orthorhombic Sn$_{4}$HfMg$_{2}$ (Cmmm) by ML-r²SCAN -> Drude plasma frequency 5.06 eV